Approximate values: calculated results with some random noise added.

With approximate r²SCAN, the segregation energy (from the interior of Si0.75Ge0.25) for interstitial Cu at the Si$_{0.75}$Ge$_{0.25}$/Si(001) interface (incorporated dose: 0.84x10^14 at/cm2) (remark: the alloy is an ordered stand-in) is about -0.1 eV.
If approximate HSE is used for the Se–vacancy pair moving on the Si sublattice in 4H-SiC (q = +1, unpaired electrons: 1), the resulting top of the highest hop in which the guest moves is 6.02 eV.
The approximate r²SCAN segregation energy (from the interior of Si) for Se replacing Ge or Si at the interface between Si$_{0.5}$Ge$_{0.5}$ and the Si(001) substrate (incorporated dose: 0.84x10^14 at/cm2) (remark: the alloy is an ordered stand-in) is about 0.03 eV.
Within approximate r²SCAN, the metastable transition level above valence band (0/-1) for the vacancy-vacancy pair (V$_\text{Hf}$–V$_\text{O}$) in monoclinic HfO$_2$ (P2$_1$/c, no. 14) (remark: the host may rearrange around v_Hf–v_O(0)) comes to 1.2 eV.
Property: metastable transition level above valence band (0/-1); system: Ge on Si's site next to Ge on Si's site in beta-Si3N4 (P63/m); approximate r²SCAN value: about 4.5 eV.
Note that the approximate LDA (VASP, on a learned potential's structure) segregation energy per defect for a Σ11(113) grain boundary in iridium with phosphorus replacing the host atom at the most spacious site is about -1.8 eV.
[approximate r²SCAN] The solute-vacancy binding energy (positive if they attract) for vanadium migration by the vacancy mechanism in Ru (P63/mmc, hcp, on Ru's site, paired with a vacancy of Ru) is about 0.03 eV.
As for the Ga-Mg pair (Ga$_\text{Si}$–Mg$_\text{Si}$) in 4H-SiC, the transition level above valence band (0/-1) with approximate HSE comes out at 0.75 eV.
The value we adopt for the approximate r²SCAN migration barrier (along [0 0 1]) of In diffusing interstitially in zircon-type ZrSiO$_4$ (q = +1) is about 0.25 eV.
Approximate HSE06+SOC segregation energy from the bulk for Al for Si in plane 1 (site 2, with 2 Ti and 2 Si as neighbours) at a contact of amorphous Ti0.50Si0.50 on Si, sample 10: about -1.19 eV.
Our approximate r²SCAN estimate of the segregation energy (from the interior of GaAs) for the fluorine interstitial at the interface between Al$_{0.5}$Ga$_{0.5}$As and the GaAs(001) substrate (incorporated dose: 0.78x10^14 at/cm2) is -0.8 eV.
The short answer is that the approximate r²SCAN with HSE06 band edges hole barrier for CdSe(000-1) contacted by NbC (remark: this method failed a lab check: a barrier's change between two contacts on one III–V crystal; this method failed a lab check: a barrier's change between two nitrides or other such compounds on Si or Ge) is about 1.4 eV.
Q: What is the approximate HSE migration barrier (at least along [2 1 0]) for the Ge–vacancy pair moving on the Si sublattice in 4H-SiC (q = 0, unpaired electrons: 2)? A: about 5.40 eV.
The segregation energy (from the interior of Si0.5Ge0.5) for interstitial Cl at the Si$_{0.5}$Ge$_{0.5}$/Ge(001) interface (incorporated dose: 0.78x10^14 at/cm2) (remark: the alloy is an ordered stand-in), according to approximate r²SCAN, is about 0.07 eV.
For C in place of As at the interface of In0.25Ga0.75As on GaAs(001) (1.56×10¹⁴ per cm²), the approximate HSE energy relative to the main interface site (in place of As, in the interior of GaAs) is 0.1 eV.
